Machine-learning estimates for materials that may not exist:

Ca2O13Y2Zn8 (No. 8) by ML-DFT (r2SCAN) -> heat of formation -2.29 eV per atom
BiGaSb2 (No. 194) by ML-DFT (r2SCAN) -> heat of formation 0.07 eV per atom
Se5Zr3 (No. 4) by ML-r²SCAN+rVV10 -> heat of formation -1.59 eV per atom
GeV3Zr4 (No. 47) by ML-DFT (r2SCAN) -> heat of formation -0.19 eV per atom
Au8CaGa7LaTe10 (No. 29) by ML-r²SCAN+rVV10 -> heat of formation -0.48 eV per atom
Ba5Pb3Pd (No. 193) by ML-DFT (r2SCAN) -> heat of formation -0.66 eV per atom
Cs3O2S6Y (No. 12) by ML-r²SCAN+rVV10 -> heat of formation -1.53 eV per atom
Ag8AuIn3Mo2 (No. 227) by ML-DFT (r2SCAN) -> heat of formation 0.12 eV per atom
Cr2O (Cmce) by ML-rev-vdW-DF2 -> heat of formation -0.92 eV per atom
SrCa7Mg8O16 (Cm) by ML-r²SCANh -> heat of formation -2.98 eV per atom
Hg3S4Zn (No. 215) by ML-r²SCAN+D4 -> heat of formation -0.38 eV per atom
CaSn6Y2 (No. 191) by ML-DFT (r2SCAN) -> heat of formation -0.45 eV per atom